# Output of a DFT surrogate for possibly hypothetical materials (not calculations)

Calculations on an Al₃TaO₇(101) slab in No. 63 with ML-r2SCAN+rVV10 yield a surface energy of 1.42 J/m².